{"compound": "Pt(001) on Si2N2O(110) (sinoite structure)", "method": "ML-r2SCAN+rVV10 with HSE06 band edges", "electron barrier [eV]": 4.62}
{"compound": "non-crystalline chromium-antimony-sulfur (4 at.% Cr, 60 at.% Sb and 36 at.% S)", "method": "ML-r2SCAN+rVV10", "remark": "a learned potential made the glass", "formation energy [eV/atom]": -0.08}